gallium nitride (10-10) covered by magnesium by ML-r2SCAN with HSE06 band edges (remark: this method failed a lab check) → n-SBH 1.21 eV
O-terminated diamond(100) covered by LaIr<sub>5</sub> by ML-r2SCAN with HSE06 band edges (remark: this method failed a lab check) → n-SBH 3.58 eV
SiGe(100) covered by TaV<sub>2</sub> by ML-r2SCAN with HSE06 band edges (remark: this method failed a lab check) → n-SBH 0.61 eV
germanium(100) covered by Ir<sub>2</sub>Si by ML-r2SCAN with HSE06 band edges (remark: this method failed a lab check) → n-SBH 0.65 eV
O-terminated diamond(100) covered by Cr<sub>3</sub>Ge by ML-r2SCAN with HSE06 band edges (remark: this method failed a lab check) → n-SBH 2.84 eV
SiGe(110) covered by hafnium dihydride by ML-r2SCAN with HSE06 band edges (remark: this method failed a lab check) → n-SBH 0.58 eV
Au on SiGe(001) by ML-r2SCAN with HSE06 band edges (remark: this method failed a lab check) → n-SBH 0.81 eV
CaSi on Ge(001) by ML-r2SCAN with HSE06 band edges (remark: this method failed a lab check) → n-SBH 0.43 eV
6H-SiC(0001) covered by FeCo<sub>2</sub>Si by ML-r2SCAN with HSE06 band edges (remark: this method failed a lab check) → n-SBH 1.11 eV
F-terminated diamond(100) covered by ZrNi by ML-r2SCAN with HSE06 band edges (remark: this method failed a lab check) → n-SBH 0.53 eV
Cd<sub>2</sub>SeTe(001) covered by V<sub>3</sub>Ir by ML-r2SCAN with HSE06 band edges (remark: this method failed a lab check) → n-SBH 0.08 eV
diamond(110) covered by niobium digermanide by ML-r2SCAN with HSE06 band edges (remark: this method failed a lab check) → n-SBH 4.27 eV
β-Ga<sub>2</sub>O<sub>3</sub>(100) covered by cobalt aluminide by ML-r2SCAN with HSE06 band edges (remark: this method failed a lab check) → n-SBH 0.02 eV
β-Ga<sub>2</sub>O<sub>3</sub>(100) covered by rhodium monoarsenide by ML-r2SCAN with HSE06 band edges (remark: this method failed a lab check) → n-SBH 1.05 eV
ReO3 on 6H-SiC(000-1) by ML-r2SCAN with HSE06 band edges (remark: this method failed a lab check) → n-SBH 1.89 eV
3C-SiC(100) covered by tungsten diboride by ML-r2SCAN with HSE06 band edges (remark: this method failed a lab check) → n-SBH 0.58 eV
Ga<sub>2</sub>AsP(001) covered by ZrPd<sub>3</sub> by ML-r2SCAN with HSE06 band edges (remark: this method failed a lab check) → n-SBH 1.05 eV
zinc telluride (001) covered by gadolinium diboride by ML-r2SCAN with HSE06 band edges (remark: this method failed a lab check; 4f levels left out) → n-SBH 0.89 eV
zinc oxide (0001) covered by iridium by ML-r2SCAN with HSE06 band edges (remark: this method failed a lab check) → n-SBH 1.10 eV
silicon(100) covered by NiZn by ML-r2SCAN with HSE06 band edges (remark: this method failed a lab check) → n-SBH 0.48 eV
H-terminated diamond(111) covered by pentatantalum trisilicide by ML-r2SCAN with HSE06 band edges (remark: this method failed a lab check) → n-SBH 4.82 eV
H-terminated diamond(100) covered by NbZn<sub>3</sub> by ML-r2SCAN with HSE06 band edges (remark: this method failed a lab check) → n-SBH 4.91 eV
silicon(100) covered by platinum dibismuthide, with Cl segregation by ML-r2SCAN with HSE06 band edges (remark: this method failed a lab check) → n-SBH 0.66 eV
4H-SiC(000-1) covered by erbium monosilicide by ML-r2SCAN with HSE06 band edges (remark: this method failed a lab check; 4f levels left out) → n-SBH 2.24 eV